ordered Ba1.5Sr1.5SbN (P63/mmc, #194), selenium replacing antimony (SeSb)
functional: ML-HSE06
remark: further charges may be stable
transition level ε(+/0) measured from the VBM: 1.3 eV

ordered Hg0.25Zn0.75Te (Pmn21, #31), tellurium antisite on the mercury site (TeHg)
functional: ML-HSE06
remark: further charges may be stable
transition level ε(+/0) measured from the VBM: 0.3 eV

Bi2CaO4 (C2/c, #15), chlorine replacing oxygen (ClO)
functional: ML-HSE06
remark: further charges may be stable
transition level ε(+/0) measured from the VBM: 3.2 eV

Sc2S3 (P-1), Cl on S's site
functional: ML-DD-RSH-CAM
remark: further charges may be stable
transition level ε(+/0) measured from the VBM: 2.5 eV

Al2CaTe4 (P4/nbm, #125), fluorine replacing tellurium (FTe)
functional: ML-r²SCAN+rVV10 with HSE06 band edges
remark: further charges may be stable
transition level ε(+/0) measured from the VBM: 1.7 eV

CN (P63/mmc, #194), interstitial nitrogen (N_i)
functional: ML-DD-RSH-CAM
remark: further charges may be stable
transition level ε(+/0) measured from the VBM: 1.6 eV

Zn2TeS (Cm), Cr on Zn's site
functional: ML-r²SCAN with HSE06 band edges
remark: further charges may be stable
transition level ε(+/0) measured from the VBM: 0.3 eV

TiGa4O8 (C2/m, #12), iodine replacing oxygen (IO)
functional: ML-r²SCAN with HSE06 band edges
remark: further charges may be stable
transition level ε(+/0) measured from the VBM: 3.5 eV

C6H8MnN2O4S (Cmcm, #63), hydrogen monovacancy (VH)
functional: ML-HSE06
remark: further charges may be stable
transition level ε(+/0) measured from the VBM: 0.4 eV

Pb3GeO5 (P21, #4), polonium replacing lead (PoPb)
functional: ML-r²SCAN with HSE06 band edges
remark: further charges may be stable
transition level ε(+/0) measured from the VBM: 2.1 eV

ordered Sn0.25Ge0.75O2 (Immm, #71), indium replacing oxygen (InO)
functional: ML-HSE06
remark: further charges may be stable
transition level ε(+/0) measured from the VBM: 2.9 eV

La3CuGeSe7 (P63), Ni on Cu's site
functional: ML-r²SCAN+rVV10 with HSE06 band edges
remark: further charges may be stable
transition level ε(+/0) measured from the VBM: 1.0 eV

Sn3GeTe4 (R3m), F on Te's site
functional: ML-r²SCAN+rVV10 with HSE06 band edges
remark: further charges may be stable
transition level ε(+/0) measured from the VBM: 0.3 eV

SnNiF6 (R-3, #148), tin antisite on the nickel site (SnNi)
functional: ML-r²SCAN with HSE06 band edges
remark: further charges may be stable
transition level ε(+/0) measured from the VBM: 3.6 eV

ScAlP2 (I-42d, #122), phosphorus antisite on the aluminum site (PAl)
functional: ML-DD-RSH-CAM
remark: further charges may be stable
transition level ε(+/0) measured from the VBM: 1.5 eV

WS2 (R-3m), F on S's site
functional: ML-DD-RSH-CAM
remark: further charges may be stable
transition level ε(+/0) measured from the VBM: 0.7 eV

Cd3Te2Se (Cc, #9), indium replacing cadmium (InCd)
functional: ML-r²SCAN+rVV10 with HSE06 band edges
remark: further charges may be stable
transition level ε(+/0) measured from the VBM: 1.5 eV

Ba3Ti2O7 (I4/mmm), O vacancy
functional: ML-DD-RSH-CAM
remark: further charges may be stable
transition level ε(+/0) measured from the VBM: 4.3 eV

SrAl4O7 (Pnma), Hf on Al's site
functional: ML-r²SCAN with HSE06 band edges
remark: further charges may be stable
transition level ε(+/0) measured from the VBM: 5.7 eV

SiS2 (silicon(IV) sulfide) (Ibam, #72), phosphorus replacing silicon (PSi)
functional: ML-r²SCAN+rVV10 with HSE06 band edges
remark: further charges may be stable
transition level ε(+/0) measured from the VBM: 2.0 eV

RbWSbO6 (Ima2), interstitial O
functional: ML-HSE06
remark: further charges may be stable
transition level ε(+/0) measured from the VBM: 1.7 eV

ZnGa2S4 (zinc gallium sulfide) (I-42d, #122), sulfur monovacancy (VS)
functional: ML-r²SCAN with HSE06 band edges
remark: further charges may be stable
transition level ε(+/0) measured from the VBM: 1.4 eV

GaScBa2S5 (Ima2, #46), sulfur monovacancy (VS)
functional: ML-DD-RSH-CAM
remark: further charges may be stable
transition level ε(+/0) measured from the VBM: 3.1 eV